Surrogate-model predictions

{"compound": "Pmn21 WTe2(001) on Pna21 ZnGeN2(100)", "method": "ML-predicted r²SCAN+rVV10", "remark": "this method failed a lab check: work of separation", "work of separation (WoS) [J m⁻²]": 0.46}
{"compound": "Rh(111) on a MoSe2(0001) substrate", "method": "ML-predicted r²SCAN+rVV10", "remark": "this method failed a lab check: work of separation", "work of separation (WoS) [J m⁻²]": 1.46}
{"compound": "Fm-3m TaC(100) on Pm-3m TiRu(111)", "method": "ML-predicted r²SCAN+rVV10", "work of separation (WoS) [J m⁻²]": 3.37}
{"compound": "Im-3m Ta(110) on P63mc CdS(0001)B", "method": "ML-predicted r²SCAN+rVV10", "remark": "this method failed a lab check: work of separation", "work of separation (WoS) [J m⁻²]": 3.15}
{"compound": "LuIr2(100) on a Sr2Si(001) substrate", "method": "ML-predicted r²SCAN+rVV10", "remark": "this method failed a lab check: work of separation", "work of separation (WoS) [J m⁻²]": 2.63}
{"compound": "Ir(111) on a TiSb2(101) substrate", "method": "ML-predicted r²SCAN+rVV10", "work of separation (WoS) [J m⁻²]": 3.41}
{"compound": "Co2B(101) on a ThTe(100) substrate", "method": "ML-predicted r²SCAN+rVV10", "work of separation (WoS) [J m⁻²]": 4.78}
{"compound": "P4/mmm TiAl(101) on P-3m1 Sb2Te(0001)", "method": "ML-predicted r²SCAN+rVV10", "work of separation (WoS) [J m⁻²]": 1.28}
{"compound": "LaZn(100) on a BaHCl(001) substrate", "method": "ML-predicted r²SCAN+rVV10", "remark": "this method failed a lab check: work of separation", "work of separation (WoS) [J m⁻²]": 0.37}
{"compound": "P-3m1 Sc2C(01-11) on P63/mcm Y5Si3(10-10)", "method": "ML-predicted r²SCAN+rVV10", "work of separation (WoS) [J m⁻²]": 2.11}
{"compound": "TiC(100) on a ZnSe2(100) substrate", "method": "ML-predicted r²SCAN+rVV10", "remark": "this method failed a lab check: work of separation", "work of separation (WoS) [J m⁻²]": 1.17}
{"compound": "CdZnTe2(100) [zincblende (110)] on an OsAl2(001) substrate", "method": "ML-predicted r²SCAN+rVV10", "work of separation (WoS) [J m⁻²]": 0.92}
{"compound": "I4/mcm V5Si3(110) on Im-3m Fe(110)", "method": "ML-predicted r²SCAN+rVV10", "work of separation (WoS) [J m⁻²]": 5.29}
{"compound": "OsAl2(001) on a MgH2(100) substrate", "method": "ML-predicted r²SCAN+rVV10", "work of separation (WoS) [J m⁻²]": 1.32}
{"compound": "Pd(001) coating on CuAl2-structured Ni2B(101)", "method": "ML-predicted r²SCAN+rVV10", "remark": "this method has passed no lab check, and failed one on pairs that react", "interfacial cleavage energy [J m⁻²]": 3.94}
{"compound": "V2MoO8(010) on a Sr2PdO3(001) substrate", "method": "ML-predicted r²SCAN+rVV10", "work of separation (WoS) [J m⁻²]": 1.96}
{"compound": "VIr3(100) on a ScTe(10-11) substrate", "method": "ML-predicted r²SCAN+rVV10", "work of separation (WoS) [J m⁻²]": 3.76}
{"compound": "Zn(0001) coating on zircon-structured HfSiO4(100)", "method": "ML-predicted r²SCAN+rVV10", "remark": "this method failed a lab check: a work of adhesion's change between two substrates", "interfacial cleavage energy [J m⁻²]": 0.54}
{"compound": "VN(100) on a NiSb2(101) substrate", "method": "ML-predicted r²SCAN+rVV10", "work of separation (WoS) [J m⁻²]": 1.16}
{"compound": "Sr2Sn(001) on a LaVO4(010) substrate", "method": "ML-predicted r²SCAN+rVV10", "work of separation (WoS) [J m⁻²]": 0.9}
{"compound": "Pm-3m VIr3(100) on Pm-3m ScPt(110)", "method": "ML-predicted r²SCAN+rVV10", "work of separation (WoS) [J m⁻²]": 4.38}
{"compound": "hexagonal Co(0001) on a Ti2O3(11-20) substrate", "method": "ML-predicted r²SCAN+rVV10", "work of separation (WoS) [J m⁻²]": 2.65}
{"compound": "Fe(100) on a LuNiSb(100) substrate", "method": "ML-predicted r²SCAN+rVV10", "remark": "this method failed a lab check: work of separation", "work of separation (WoS) [J m⁻²]": 2.66}
{"compound": "NdCd(100) on an Ag3Sn(001) substrate", "method": "ML-predicted r²SCAN+rVV10", "work of separation (WoS) [J m⁻²]": 2.17}